Estimated by a model fitted to DFT

Q: What does estimated hybrid DFT (HSE06) give for the Be_{Hf}–Ag_{Hf} center in monoclinic HfO2 [No. 14]?
A: The binding energy (positive if they attract) (Ag_Hf(-1) + Be_Hf(0) → Ag_Hf–Be_Hf(-1)) is 1.5 eV.

Q: What does estimated hybrid DFT (HSE06) give for interstitial C next to interstitial Na in 3C-SiC [F-43m]?
A: The binding energy (positive if they attract) (C_i(-1) + Na_i(+1) → C_i–Na_i(0)) is 1.37 eV.